{"formula": "Eu4Ce3NpN8", "sg": "R-3m", "xc": "ML-r2SCAN meta-GGA", "formation enthalpy with spin-orbit coupling [eV per atom]": -1.6}
{"formula": "NaBCoWO6", "sg": "P21", "xc": "ML-r2SCAN+U", "maximum sphere-projected spin moment [μ_B]": 2.6}
{"formula": "GaMg14NiO16", "sg": "No. 47", "xc": "ML-r2SCAN+U", "C11 [GPa]": 302}
{"formula": "Cu4O12P3", "sg": "No. 9", "xc": "ML-r2SCAN+U shifted to the HSE06 gap", "optical absorption coefficient for vertical transitions at a wavelength of 589 nm [per μm]": 12}